Machine-learning estimates, not calculations

formula, symmetry, system, theory, remark, result
monoclinic ordered Hf0.5Zr0.5O2, "Pc, no. 7", "N(O)-Ba(Zr) associate, modeled as an ordered alloy", ML-HSE, shallow levels aren't counted, (3+/+) transition level above the valence band 1.71 eV
aluminium nitride, -, C(i)-O(N) associate, ML-HSE, shallow levels aren't counted, (5+/3+) transition level above the valence band 0 eV
diamond-cubic Ge, Fd-3m, O on Ge's site next to Ti on Ge's site, ML-predicted HSE, shallow levels aren't counted, (+/0) donor level above the valence band 0.17 eV
beta-Ga2O3, C2/m, interstitial F next to interstitial Ga, estimated HSE, shallow levels aren't counted, (2+/0) transition level above the valence band 4 eV
zinc-blende Si0.5Ge0.5, "F-43m, no. 216", "Mn(Ge)-As(Si) associate, modeled as an ordered alloy", ML-HSE, shallow levels aren't counted, (+/0) donor level above the valence band 0.36 eV
zinc(II) oxide, -, Fe(i)-Y(Zn) associate, ML-predicted HSE, shallow levels aren't counted, (2+/+) double donor level above the valence band 1.91 eV
zinc-blende GaAs, F-43m, S on As's site next to interstitial Li, ML-estimated HSE, shallow levels aren't counted, (2+/0) transition level above the valence band 1.14 eV
h-boron nitride, "P63/mmc, no. 194", Li(i)-V(N) associate, ML-estimated HSE, shallow levels aren't counted, (2+/+) double donor level above the valence band 1.59 eV
baddeleyite-type hafnium dioxide, -, Te(O)-Nb(Hf) associate, ML-estimated HSE, shallow levels aren't counted, (3+/+) transition level above the valence band 1.73 eV
monoclinic ZrO2, P21/c, Sc on Zr's site next to interstitial Ni, surrogate HSE, shallow levels aren't counted, (-/2-) double acceptor level above the valence band 5.2 eV
4H-SiC, P63mc, As on C's site next to Mg on C's site, ML-estimated HSE, shallow levels aren't counted, (3+/2+) triple donor level above the valence band 0.26 eV
2H-tungsten(IV) selenide, -, Sn(W)-C(W) associate, ML-HSE, shallow levels aren't counted, (2-/3-) triple acceptor level above the valence band 1.42 eV
gallium(III) nitride, -, Na(i)-Ge(Ga) associate, surrogate HSE, shallow levels aren't counted, (2+/0) transition level above the valence band 3.14 eV
2H-molybdenum(IV) sulfide, "P63/mmc, no. 194", S(Mo)-Ni(Mo) associate, estimated HSE, shallow levels aren't counted, (2-/3-) triple acceptor level above the valence band 1.38 eV
cubic yttrium(III) oxide, -, O(i)-S(O) associate, ML-estimated HSE, shallow levels aren't counted, (0/2-) transition level above the valence band 3.03 eV
InGaZnO4, P2/m, "Sc on Ga's site next to interstitial O, an ordered alloy", estimated HSE, shallow levels aren't counted, (2+/+) double donor level above the valence band 0.26 eV
sinoite (disilicon dinitride oxide), -, Re(Si)-Lu(Si) associate, surrogate HSE, shallow levels aren't counted, (0/-) acceptor level above the valence band 3.77 eV
cubic carbon, "Fd-3m, no. 227", Si(C)-Ni(C) associate, ML-HSE, shallow levels aren't counted, (0/-) acceptor level above the valence band 2.82 eV
α-stannous oxide, -, Sc(Sn)-Be(Sn) associate, ML-predicted HSE, shallow levels aren't counted, (+/-) transition level above the valence band 0.26 eV
α-aluminium oxide, -, Li(Al)-Fe(Al) associate, ML-HSE, shallow levels aren't counted, (0/-) acceptor level above the valence band 1.5 eV
aluminium arsenide, -, Ni(i)-Co(i) associate, ML-predicted HSE, shallow levels aren't counted, (+/0) donor level above the valence band 1.92 eV
ceria (cerium(IV) oxide), -, Cr(i)-Mg(Ce) associate, estimated HSE, shallow levels aren't counted, (2+/+) double donor level above the valence band 1.88 eV
bixbyite indium sesquioxide, "Ia-3, no. 206", Si(In)-S(O) associate, ML-predicted HSE, shallow levels aren't counted, (5+/3+) transition level above the valence band 0.81 eV
hexagonal La2O3, P-3m1, Ca on La's site next to interstitial Li, estimated HSE, shallow levels aren't counted, (-/2-) double acceptor level above the valence band 5.23 eV
alpha-quartz SiO2, P3221, As on O's site next to F on O's site, estimated HSE, shallow levels aren't counted, (2+/+) double donor level above the valence band 1.48 eV
zircon-type hafnium orthosilicate, -, Zn(Hf)-La(Si) associate, estimated HSE, shallow levels aren't counted, (2-/3-) triple acceptor level above the valence band 2.77 eV
rutile germanium oxide, "P42/mnm, no. 136", Ti(Ge)-N(O) associate, ML-estimated HSE, shallow levels aren't counted, (5+/3+) transition level above the valence band 0.33 eV
indium(III) phosphide, -, V(In)-Sb(In) associate, ML-HSE, shallow levels aren't counted, (+/0) donor level above the valence band 0.19 eV
zinc(II) selenide, -, C(i)-Al(Zn) associate, surrogate HSE, shallow levels aren't counted, (0/-) acceptor level above the valence band 2.38 eV
zircon (ZrSiO4), -, In(Si)-Ca(Si) associate, estimated HSE, shallow levels aren't counted, (2-/3-) triple acceptor level above the valence band 2.26 eV
zinc-blende GaP, F-43m, Mo on Ga's site next to Se on P's site, ML-predicted HSE, shallow levels aren't counted, (+/0) donor level above the valence band 1.22 eV